Surrogate-model predictions

{"formula": "PtCoO2 (11-20) (R-3m) on MgCN2 (01-12) (R-3m)", "xc": "surrogate r2SCAN+rVV10", "remark": "this method failed a lab check: work of separation", "work of separation [J/m²]": 1.22}
{"formula": "Co (100) (Fm-3m) on BN (110) (F-43m)", "xc": "surrogate r2SCAN+rVV10", "remark": "this method failed a lab check: work of separation", "work of separation [J/m²]": 2.61}
{"formula": "MoP (0001) (P-6m2) on Mo3B2 (110) (P4/mbm)", "xc": "surrogate r2SCAN+rVV10", "work of separation [J/m²]": 6}
{"formula": "PtSb (10-11) (P63/mmc) on In (110) (I4/mmm)", "xc": "surrogate r2SCAN+rVV10", "work of separation [J/m²]": 1.92}
{"formula": "YMg (110) (Pm-3m) on Al (111) (Fm-3m)", "xc": "surrogate r2SCAN+rVV10", "work of separation [J/m²]": 2.18}
{"formula": "Im-3m W(100) on Pm-3m TiTc(100)", "xc": "surrogate r2SCAN+rVV10", "work of separation [J/m²]": 9.04}
{"formula": "W (110)–RuO2 (100) (rutile structure) interface", "xc": "surrogate r2SCAN+rVV10", "remark": "this method has passed no lab check, and failed one on pairs that react", "work of separation [J/m²]": 4.39}
{"formula": "Nb3Si2 (111) (P4/mbm) on LiGa (111) (Fd-3m)", "xc": "surrogate r2SCAN+rVV10", "work of separation [J/m²]": 2.12}
{"formula": "ZrGe (110) (Pnma) on SrZnF4 (001) (I41/a)", "xc": "surrogate r2SCAN+rVV10", "remark": "this method failed a lab check: work of separation", "work of separation [J/m²]": 1.03}
{"formula": "ScAl3 (110) (Pm-3m) on RbHoO2 (0001) (R-3m)", "xc": "surrogate r2SCAN+rVV10", "remark": "this method failed a lab check: work of separation", "work of separation [J/m²]": 0.34}
{"formula": "TiN (100) (Fm-3m) on MgAg (100) (Pm-3m)", "xc": "surrogate r2SCAN+rVV10", "work of separation [J/m²]": 1.19}
{"formula": "Sr3SnO (100) (Pm-3m) on MoO2 (001) (P42/mnm)", "xc": "surrogate r2SCAN+rVV10", "work of separation [J/m²]": 2.49}
{"formula": "Zn2PN3 (100) (Cmc21) on LaFeO3 (110) (Pnma)", "xc": "surrogate r2SCAN+rVV10", "work of separation [J/m²]": 1.54}
{"formula": "Au (111) (Fm-3m) on Si3Ge (112) (P-4m2) [diamond structure (110)]", "xc": "surrogate r2SCAN+rVV10", "remark": "this method failed a lab check: work of separation", "work of separation [J/m²]": 2.34}
{"formula": "Zr5Si3 (10-10) (P63/mcm) on CuGaSe2 (110) (I-42d)", "xc": "surrogate r2SCAN+rVV10", "remark": "this method failed a lab check: work of separation", "work of separation [J/m²]": 2.52}
{"formula": "Sr (0001) (P63/mmc) on K2SO4 (001) (Pnma)", "xc": "surrogate r2SCAN+rVV10", "remark": "this method failed a lab check: work of separation", "work of separation [J/m²]": 0.4}
{"formula": "Ti2AlN (0001) (P63/mmc) on Rb2Se3 (110) (Cmc21)", "xc": "surrogate r2SCAN+rVV10", "remark": "this method failed a lab check: work of separation", "work of separation [J/m²]": 2.32}
{"formula": "P4/nmm Ta2Se(001) on R-3c InF3(10-14)", "xc": "surrogate r2SCAN+rVV10", "remark": "this method failed a lab check: work of separation", "work of separation [J/m²]": 0.63}
{"formula": "K (110)–N-terminated TaN (0001) (tungsten carbide structure) interface", "xc": "surrogate r2SCAN+rVV10", "remark": "this method has passed no lab check, and failed one on pairs that react", "work of separation [J/m²]": 2.01}
{"formula": "Fd-3m LiGa(111) on Pm-3m TaIr3(110)", "xc": "surrogate r2SCAN+rVV10", "work of separation [J/m²]": 3.8}
{"formula": "Y (0001)–Sr-terminated SrHfO3 (010) (orthorhombic perovskite structure) interface", "xc": "surrogate r2SCAN+rVV10", "remark": "this method failed a lab check: a work of adhesion's change between two substrates", "work of separation [J/m²]": 1.54}
{"formula": "NbRh3 (100) (Pm-3m) on Co (0001) (P63/mmc)", "xc": "surrogate r2SCAN+rVV10", "work of separation [J/m²]": 4.85}
{"formula": "FeNi3 (110) (Pm-3m) on SrAg5 (0001) (P6/mmm)", "xc": "surrogate r2SCAN+rVV10", "work of separation [J/m²]": 2.48}
{"formula": "Nb3Sn (100) (Pm-3n) on ZnS (100) (F-43m)", "xc": "surrogate r2SCAN+rVV10", "remark": "this method failed a lab check: work of separation", "work of separation [J/m²]": 2.5}